* monoclinic In3AsSe3 (Cm), Br_Se defect: ML-HSE06 hybrid DFT (remark: further charges may be stable) acceptor level (1-/0) above E_v 1.08 eV
* glassy Ge42Si16Se32S10 (at.%): an ML model of a learned potential density (d) 3.94 g cm⁻³
* K2ThF6 (P321): ML-HSE06 hybrid DFT predicted band gap E_g 9.16 eV
* Rh2P(100)/ferroelectric orthorhombic HfO2(110) junction, coincidence cell 3: ML-r²SCAN+rVV10 (remark: this method failed a lab check) interface separation energy 2.14 J m⁻²
* orthorhombic BeCd2Se3 (Cmc2_1), (110)-oriented surface: ML-r2SCAN meta-GGA ionization potential (IP) 6.14 eV
* ZnS/Ga0.5Al0.5P interface (substrate: Al0.5625Ga0.4375P(001)): ML-HSE06 + spin-orbit coupling (remark: this method failed a lab check) barrier height for electrons going from ZnS to Al0.5Ga0.5P -0.18 eV
* orthorhombic La2InN3 (Cmc2_1): ML-HSEsol static ε_r 22.0
* hexagonal B2Si3O9 (P6_3/m): ML-HSE06 hybrid DFT (remark: without LO-TO splitting) highest-frequency Γ mode without LO–TO splitting 1464 cm⁻¹
* glassy (Ta2O5)0.197(HfO2)0.395(La2O3)0.163(TeO2)0.245: ML-r²SCAN+rVV10 (remark: a learned potential made the glass) Young's modulus E 85 GPa
* TiNb4V2CrO20 (P2): ML-r2SCAN meta-GGA shear modulus G 47.4 GPa
* glassy Si16Te19Se60S5 (at.%): ML-r²SCAN with HSE06's shift (remark: a learned potential made the glass; this method failed a lab check) predicted Tauc gap 1.21 eV
* MnAl2V12Cr2Ni2 (Cmmm): ML-r2SCAN meta-GGA enthalpy of formation -0.12 eV atom⁻¹